Values estimated by a neural network for known or invented materials (not simulated directly).

When a (201) slab of SrNd₂PtO₅ (space group P4/mbm, No. 127) (from the bulk band edges) is calculated with ML-HSE06 hybrid DFT (remark: 4f levels left out), the ionization potential is 5.01 eV.
When the (201) surface of CsTa(PO4)2 (space group C2/m) (from the bulk band edges) is calculated with ML-r2SCAN meta-GGA, the ionization potential is 8.20 eV.